Machine-learning estimates, not calculations

At the estimated HSE06 level, a nearest-neighbor pair of Zr substituting for Ga and O at a N site in alpha-GaN shows a binding energy (positive if they attract) (Fermi level at mid-gap) of -0.49 eV.
At the surrogate HSE06 level, a nearest-neighbor pair of a carbon atom at an interstitial site and an In_B substitution in cubic BAs shows a binding energy, neutral complex from neutral partners of 0.23 eV.
According to ML-estimated HSE06, a complex of N at an O site and Se replacing an O atom in HfO2 (Pca21) has a binding energy (positive if they attract) (Fermi level at the conduction band's bottom) of 0 eV.